Estimates for ideal, clean interfaces

Task: estimate the estimated r2SCAN+rVV10 result for Fm-3m HfC(100) on I4/m Ti5Se4(110).
Answer: work of interfacial separation 1.58 J m-2

Task: estimate the estimated r2SCAN+rVV10 result for a rhombohedral LaCuO3(01-12)/cubic Co2FeAl(110) junction.
Answer: work of interfacial separation 4.51 J m-2

Task: estimate the estimated r2SCAN+rVV10 result for a trigonal HfS2(0001)/rhombohedral Sb2Te2Se(0001) junction.
Answer: work of interfacial separation 0.25 J m-2

Task: estimate the estimated r2SCAN+rVV10 result for Fddd TiSi2(111) on P63/mmc Na3As(10-10) (remark: this method failed a lab check: work of separation).
Answer: work of interfacial separation 0.94 J m-2

Task: estimate the estimated r2SCAN+rVV10 result for a cubic ThRh3(100)/cubic ScRh3(100) junction.
Answer: work of interfacial separation 5.52 J m-2

Task: estimate the estimated r2SCAN+rVV10 result for Cmc21 MoP2(010) on Pnma BaBr2(101) (remark: this method failed a lab check: work of separation).
Answer: work of interfacial separation 0.41 J m-2

Q: What does estimated r2SCAN+rVV10 give for a rhombohedral Cs2O(10-14)/cubic CsPbCl3(110) junction?
A: The work of interfacial separation is 0.71 J m-2.

Task: estimate the estimated r2SCAN+rVV10 result for a cubic PtSn2(110)/tetragonal AlInP2(112) [zincblende (110)] junction (remark: this method failed a lab check: work of separation).
Answer: work of interfacial separation 0.93 J m-2

Task: estimate the estimated r2SCAN+rVV10 result for a hexagonal V2AlC(0001)/orthorhombic Ba2ZnBi2(010) junction (remark: this method failed a lab check: work of separation).
Answer: work of interfacial separation 1.81 J m-2

Q: What does estimated r2SCAN+rVV10 give for an orthorhombic CrSBr(001)/tetragonal SnO2(110) junction?
A: The work of interfacial separation is 0.26 J m-2.

Q: What does estimated r2SCAN+rVV10 give for a cubic Fe3Si(100)/monoclinic Al2O3(100) junction (remark: this method failed a lab check: work of separation)?
A: The work of interfacial separation is 1.73 J m-2.

Task: estimate the estimated r2SCAN+rVV10 result for a cubic RuAl(100)/orthorhombic PbZrO3(011) junction (remark: this method failed a lab check: work of separation).
Answer: work of interfacial separation 2 J m-2

Q: What does estimated r2SCAN+rVV10 give for a tetragonal CoPt(100)/cubic V3Si(100) junction?
A: The work of interfacial separation is 4.53 J m-2.

Task: estimate the estimated r2SCAN+rVV10 result for a hexagonal La10Si8O3(10-10)/cubic PaN(100) junction.
Answer: work of interfacial separation 1.89 J m-2

Q: What does estimated r2SCAN+rVV10 give for a trigonal Tm2O2S(0001)/cubic Rb2O(111) junction?
A: The work of interfacial separation is 0.45 J m-2.

Q: What does estimated r2SCAN+rVV10 give for a tetragonal TaO2(100)/orthorhombic Sr3P4(010) junction (remark: this method failed a lab check: work of separation)?
A: The work of interfacial separation is 1.07 J m-2.

Task: estimate the estimated r2SCAN+rVV10 result for a cubic ZrRu(100)/cubic AcH2(110) junction.
Answer: work of interfacial separation 2.39 J m-2

Task: estimate the estimated r2SCAN+rVV10 result for a cubic ThSe(100)/tetragonal TaTe4(100) junction.
Answer: work of interfacial separation 1.05 J m-2

Task: estimate the estimated r2SCAN+rVV10 result for Pm-3m TaIr3(110) on I41md TaP(103).
Answer: work of interfacial separation 4.31 J m-2

Task: estimate the estimated r2SCAN+rVV10 result for an orthorhombic Nb2C(100)/rhombohedral CuInO2(01-12) junction (remark: this method failed a lab check: work of separation).
Answer: work of interfacial separation 2.55 J m-2

Task: estimate the estimated r2SCAN+rVV10 result for a cubic SrTl(110)/cubic CdS(100) junction (remark: this method failed a lab check: work of separation).
Answer: work of interfacial separation 1.33 J m-2

Q: What does estimated r2SCAN+rVV10 give for Fm-3m Pt(100) on Pnma PtGe(011)?
A: The work of interfacial separation is 3.43 J m-2.

Q: What does estimated r2SCAN+rVV10 give for a cubic Fe4N(110)/orthorhombic PtO2(100) junction (remark: this method failed a lab check: work of separation)?
A: The work of interfacial separation is 4.1 J m-2.

Task: estimate the estimated r2SCAN+rVV10 result for Fm-3m Co2FeAl(110) on Cmcm CaAg(001).
Answer: work of interfacial separation 2.36 J m-2

Q: What does estimated r2SCAN+rVV10 give for a cubic Cr(100)/hexagonal BN(0001) junction (remark: this method failed a lab check: work of separation)?
A: The work of interfacial separation is 0.38 J m-2.

Task: estimate the estimated r2SCAN+rVV10 result for a tetragonal Hf5Te4(110)/GaSe(0001) (P-6m2) junction (remark: this method failed a lab check: work of separation).
Answer: work of interfacial separation 0.38 J m-2

Q: What does estimated r2SCAN+rVV10 give for P4/nmm CuMnAs(001) on P63/mmc PtSn(10-10)?
A: The work of interfacial separation is 2.23 J m-2.

Task: estimate the estimated r2SCAN+rVV10 result for a hexagonal Pt2Ge(10-10)/cubic NbN(100) junction.
Answer: work of interfacial separation 2.39 J m-2

Task: estimate the estimated r2SCAN+rVV10 result for P6222 TaGe2(10-11) on R-3m Ca2PI(0001) (remark: this method failed a lab check: work of separation).
Answer: work of interfacial separation 0.31 J m-2

Q: What does estimated r2SCAN+rVV10 give for a tetragonal CoGa3(111)/hexagonal Hf3Al3C5(0001) junction?
A: The work of interfacial separation is 2.54 J m-2.

Task: estimate the estimated r2SCAN+rVV10 result for a tetragonal Y2BiO2(101)/cubic Au(111) junction.
Answer: work of interfacial separation 1.28 J m-2

Q: What does estimated r2SCAN+rVV10 give for P6222 NbGe2(10-10) on F-43m BeTe(110) (remark: this method failed a lab check: work of separation)?
A: The work of interfacial separation is 1.18 J m-2.